Compound & Symmetry & Theory & m$_{h}$ [m0] \\
\hline
C$_{8}$H$_{10}$N$_{4}$O$_{4}$ & P$\bar{1}$ & ML-r2SCAN+rVV10 & 7 \\
CsKNaAlP2 & C2/m & ML-r2SCAN+rVV10 & 1.9 \\